Estimates for ideal, clean interfaces

With surrogate r²SCAN+rVV10, we obtain for P63/mmc Ti(0001) on P-3m1 SnSe2(0001) (remark: this method failed a lab check: work of separation) an interface separation energy of 3.8 J/m2.
With surrogate r²SCAN+rVV10, we obtain for cubic YPd3 (111) deposited on rhombohedral Bi2Te3 (0001) (remark: this method failed a lab check: work of separation) an interface separation energy of 1.3 J/m2.
With surrogate r²SCAN+rVV10, we obtain for tetragonal Ni3P (110) deposited on cubic TiIr3 (110) an interface separation energy of 3.7 J/m2.
With surrogate r²SCAN+rVV10, we obtain for P63/mmc PdTe(10-11) on Fm-3m NaF(100) (remark: this method failed a lab check: work of separation) an interface separation energy of 0.2 J/m2.
Calculations on I4/mmm NbPd3(112) on F-43m AlSb(110) with surrogate r²SCAN+rVV10 (remark: this method failed a lab check: work of separation) yield an interface separation energy of 2.2 J/m2.
Calculations on P4/nmm LaOCl(001) on R-3m AgInO2(01-12) with surrogate r²SCAN+rVV10 yield an interface separation energy of 0.5 J/m2.
With surrogate r²SCAN+rVV10, we obtain for orthorhombic TiB (101) deposited on cubic YbIn (110) an interface separation energy of 2.7 J/m2.
With surrogate r²SCAN+rVV10, we obtain for tetragonal K2MgH4 (001) deposited on orthorhombic Bi2Al4O9 (001) an interface separation energy of 0.4 J/m2.
Calculations on P6/mmm YB2(11-20) on P-3m1 BaMg2Sb2(10-11) with surrogate r²SCAN+rVV10 (remark: this method failed a lab check: work of separation) yield an interface separation energy of 1.4 J/m2.
Calculations on cubic V (111) deposited on cubic BaF2 (111) with surrogate r²SCAN+rVV10 (remark: this method failed a lab check: work of separation) yield an interface separation energy of 1.4 J/m2.
With surrogate r²SCAN+rVV10, we obtain for hexagonal BaAg5 (11-21) deposited on tetragonal NbP (001) an interface separation energy of 2.5 J/m2.
With surrogate r²SCAN+rVV10, we obtain for I41/amd YSi2(001) on Pnma LaInO3(100) (remark: this method failed a lab check: work of separation) an interface separation energy of 1.5 J/m2.
Calculations on P42/mnm Ti2N(210) on C2/m CoGe(001) with surrogate r²SCAN+rVV10 yield an interface separation energy of 4.3 J/m2.
Calculations on Pm-3m YbHg(110) on F-43m NiMnSb(110) with surrogate r²SCAN+rVV10 yield an interface separation energy of 2 J/m2.
With surrogate r²SCAN+rVV10, we obtain for orthorhombic CuSe2 (101) deposited on orthorhombic BaAg2 (011) an interface separation energy of 1.5 J/m2.
Calculations on the rutile-type IrO2 (100)/Cr (110) interface with surrogate r²SCAN+rVV10 (remark: this method has passed no lab check, and failed one on pairs that react) yield a work of interfacial separation per unit area of 4.8 J/m2.
With surrogate r²SCAN+rVV10, we obtain for P63/mcm Nb5N6(0001) on P4/mmm FePd(101) an interface separation energy of 2.4 J/m2.
With surrogate r²SCAN+rVV10, we obtain for P21/m Pt6Si5(001) on P21/c Co2Al9(101) an interface separation energy of 3.4 J/m2.
With surrogate r²SCAN+rVV10, we obtain for cubic ThN (100) deposited on orthorhombic GeAsSe (001) (remark: this method failed a lab check: work of separation) an interface separation energy of 1.6 J/m2.
With surrogate r²SCAN+rVV10, we obtain for hexagonal Zr5Ge3 (10-10) deposited on cubic CoSi2 (111) an interface separation energy of 3.7 J/m2.
With surrogate r²SCAN+rVV10, we obtain for tetragonal Ni3P (110) deposited on cubic NdSb (100) an interface separation energy of 1.8 J/m2.
With surrogate r²SCAN+rVV10, we obtain for cubic Nb (100) deposited on tetragonal ZrSiO4 (110) (remark: this method failed a lab check: work of separation) an interface separation energy of 1.7 J/m2.
Calculations on cubic Pt (110) deposited on cubic ScAl3 (100) with surrogate r²SCAN+rVV10 yield an interface separation energy of 5.5 J/m2.
Calculations on cubic ErMg (110) deposited on cubic PtIn2 (110) with surrogate r²SCAN+rVV10 yield an interface separation energy of 2.6 J/m2.